Estimates from a network trained on simulations (not calculations).

* amorphous Ti67Si33 oxide: ML-r2SCAN+rVV10 (remark: a learned potential made the glass) density 3.22 g/cm³
* Nb<sub>2</sub>O<sub>5</sub>–Al<sub>2</sub>O<sub>3</sub>–HfO<sub>2</sub>–Ta<sub>2</sub>O<sub>5</sub> glass (26 mol% Nb<sub>2</sub>O<sub>5</sub>, 21.1 mol% Al<sub>2</sub>O<sub>3</sub>, 37.4 mol% HfO<sub>2</sub>, 15.4 mol% Ta<sub>2</sub>O<sub>5</sub>): ML-r2SCAN+rVV10 (remark: a learned potential made the glass) density 5.98 g/cm³